Machine-learned estimates follow: all values approximate what the named method would give, and none is a calculation or measurement. Some random noise has been added.

The entry for Ru(0001) on MoN(10-10) with 11.4 C atoms per square nanometre between them (remark: this method has passed no lab check, and failed one on pairs that react) records the surrogate r2SCAN+rVV10 separation energy per unit area (after relaxation, impurity kept on the side that minimizes the energy) as about 3.2 J/m2.
If you need the relaxed separation work (lower of the values for leaving the impurity on the film or on the substrate) for Sn(100) deposited over a sheet density of 9.8e14 O atoms per cm² on PtSi(111) (remark: this method has passed no lab check, and failed one on pairs that react), surrogate r2SCAN+rVV10 gives about 0.9 J/m2.
Surrogate r2SCAN predicts the work of separation (relaxed, with the impurity staying on whichever surface gives the lower energy) for the interface between Sn(100) and rock salt-structured TaN(001) containing 12.5 atoms of H per square nanometre (remark: not checked against measurements) to be 0.6 J/m2.
For a system consisting of the Rh2Sn (relaxed from COD 1522864)/Si(111) interface with the S_Si substitutional defect (remark: an idealized interface), the surrogate r2SCAN segregation energy (minimum dopant energy over interface sites minus its energy within the semiconductor) is -1.63 eV.
In the surrogate HSE06 description of a monovacancy with two In and two Be substituted in its first shell in diamond cubic Si, the total association energy (energy released when the vacancy and all dopants come together, all species neutral) is 6.1 eV.
Surrogate HSE06 binding energy (isolated defects minus complex) for neutral pair from neutral constituents for Sb on S's site next to interstitial Hf in zinc-blende ZnS (F-43m): about 3.05 eV.
If surrogate r2SCAN+rVV10 is used for the Na(110)/Si-ended CoSi(111) boundary decorated with 8.3e14 Cl atoms per square centimetre (remark: this method has passed no lab check, and failed one on pairs that react), the resulting relaxed film-substrate work of separation is 1.6 J/m2.
Question: For an interface holding S at 0.82 monolayer coverage between Ta(110) and baddeleyite-structured HfO2(-111) (remark: this method failed a lab check: a work of adhesion's change between two substrates), what is the relaxed film-substrate work of separation in surrogate r2SCAN+rVV10? Answer: 0.28 J/m2.
Applied to the Se_O–Bi_Ti complex in anatase TiO2, surrogate HSE06 gives the pair binding energy for neutral defects (> 0 is attractive) as 0.8 eV.
The surrogate r2SCAN dopant segregation energy (positive if the dopant prefers the semiconductor interior to every interface site) for an extra H atom between lattice sites located at the Si(110)/Na boundary (remark: an idealized interface) is -1.8 eV.
What does surrogate HSE06 give for the interstitial trapping energy of a vacancy whose nearest neighbours include four In in diamond-cubic germanium (Fd3̄m) with one B atom in an interstitial position attached (remark: all defects neutral)? 2.2 eV.
Going by surrogate r2SCAN+rVV10, the work of separation for Mo(110) on Si-ended CoSi(111) with an amount of Zr equivalent to 0.57 ML between them (remark: this method has passed no lab check, and failed one on pairs that react) should be about 4.6 J/m2.
Surrogate r2SCAN | Pt at an interstitial site where Ti5Sn3 meets Si(111) (remark: an idealized interface) | interface segregation energy (referenced to the dopant inside the semiconductor, negative if the best interface site attracts it) | -3.62 eV
The value we adopt for the surrogate r2SCAN segregation energy per dopant atom of substitutional Bi at the interface of Si(111) with an overlayer of ZrW2 (remark: an idealized interface) is -0.8 eV.
With the surrogate r2SCAN+rVV10 functional, the interfacial work of separation (both surfaces relaxed, impurity retained by the one that binds it more strongly) for an overlayer of Co(0001) on Y2SiO5(-111) with 0.44 ML of H at the buried interface (remark: this method failed a lab check: a work of adhesion's change between two substrates) works out to 0.8 J/m2.
Our surrogate HSE06 estimate of the total binding energy (neutral cluster relative to all its separate neutral parts, positive if bound) for the Mg2Bi2V cluster in diamond cubic Si is 7.04 eV.
